Predictions of a model fitted to DFT for known or invented materials

Task: estimate the ML-r²SCAN+rVV10, quasi-harmonic to first order result for the lanthanum tin oxide La2Sn4O11 [P-1].
Answer: mean linear thermal expansion at 300 K by r2SCAN 4.5 10⁻⁶/K

Q: What does ML-r²SCAN, quasi-harmonic to first order give for MnP-type CoAs?
A: The mean linear thermal expansion at 300 K by r2SCAN is 11.9 10⁻⁶/K.

Q: What does ML-r²SCAN+rVV10 give for PbGeTe2 [R3m]?
A: The mean linear thermal expansion at 300 K is 13.8 ppm/K.

Task: estimate the ML-r²SCAN+rVV10, quasi-harmonic to first order result for Sr2CdGeTe4 [C2].
Answer: mean linear thermal expansion at 300 K by r2SCAN 17.4 10⁻⁶/K

Q: What does ML-r²SCAN, quasi-harmonic to first order give for the Mg-In-Sn compound Mg3In4Sn2 [I212121]?
A: The mean linear thermal expansion at 300 K by r2SCAN is 21.5 10⁻⁶/K.

Task: estimate the ML-DFT (r2SCAN) result for the yttrium lithium oxide YLiO3 [Pnma].
Answer: mean linear thermal expansion at 300 K 15.0 ppm/K

Task: estimate the ML-r²SCAN, quasi-harmonic to first order result for BiO(NO3) [P2/m].
Answer: mean linear thermal expansion at 300 K by r2SCAN 22.9 10⁻⁶/K

Task: estimate the ML-r²SCAN, quasi-harmonic to first order result for the lanthanum manganese germanide LaMn2Ge2 [I4/mmm].
Answer: mean linear thermal expansion at 300 K by r2SCAN 12.9 10⁻⁶/K

Q: What does ML-DFT (r2SCAN) give for the yttrium scandium nitride YSc5N5 [P1]?
A: The mean linear thermal expansion at 300 K is 7.1 ppm/K.

Q: What does ML-r²SCAN, quasi-harmonic to first order give for ZrC [I41md]?
A: The mean linear thermal expansion at 300 K by r2SCAN is 5.5 10⁻⁶/K.

Q: What does ML-DFT (r2SCAN) give for the Ni-In-Bi compound Ni6InBi [P4/mmm]?
A: The mean linear thermal expansion at 300 K is 13.6 ppm/K.

Q: What does ML-DFT (r2SCAN) give for the W-Cu compound W7Cu [Im-3m]?
A: The mean linear thermal expansion at 300 K is 5.3 ppm/K.

Task: estimate the ML-r²SCAN, quasi-harmonic to first order result for Y6Al2Zn11Ni6Au10 [P4/mmm].
Answer: mean linear thermal expansion at 300 K by r2SCAN 14.8 10⁻⁶/K

Q: What does ML-r²SCAN, quasi-harmonic to first order give for the lanthanum yttrium germanide La5YGe4 [C2/m]?
A: The mean linear thermal expansion at 300 K by r2SCAN is 11.1 10⁻⁶/K.

Q: What does ML-r²SCAN, quasi-harmonic to first order give for the Ti-Co-Ni-Al compound TiCoNiAl [F-43m]?
A: The mean linear thermal expansion at 300 K by r2SCAN is 8.6 10⁻⁶/K.

Task: estimate the ML-r²SCAN, quasi-harmonic to first order result for the scandium vanadium zinc boride ScVZnB6 [Pmma].
Answer: mean linear thermal expansion at 300 K by r2SCAN 7.2 10⁻⁶/K